ML-DFT-r2SCAN predicts that UH₁₂C₈O₆ (P-1) (at a temperature of 300 K) has a heat capacity weighted anharmonic linewidth percent of frequency of 5.6.
ML-DFT-r2SCAN gives Hf₄Se₅N₂ (I4cm) (at a temperature of 300 K) a heat capacity weighted anharmonic linewidth percent of frequency of 1.9.
ML-r²SCAN+rVV10 gives CdAlSbS (Pca2₁) (at a temperature of 300 K) a heat capacity weighted anharmonic linewidth percent of frequency of 1.2.
ML-r²SCAN+U gives Sr3Ta4Cu3P2O21 (P-1) (at 300 K) a heat capacity weighted anharmonic linewidth percent of frequency of 3.1.
ML-DFT-r2SCAN predicts that Na₆SiO₄(SeO₄) (I4₁/amd) (at a temperature of 300 K) has a heat capacity weighted anharmonic linewidth percent of frequency of 4.7.
ML-DFT-r2SCAN gives copper zinc aluminum sulfide (CuZn₂AlS₄) (Pmn2₁) (at a temperature of 300 K) a heat capacity weighted anharmonic linewidth percent of frequency of 1.9.
ML-DFT-r2SCAN predicts that ordered Mg₀.₄Hg₀.₂Zn₀.₄S (I-4m2) (at a temperature of 300 K) has a heat capacity weighted anharmonic linewidth percent of frequency of 2.2.
ML-r²SCAN+rVV10 predicts that Zn₂Bi₂Te₄Se (Pmm2) (at a temperature of 300 K) has a heat capacity weighted anharmonic linewidth percent of frequency of 2.6.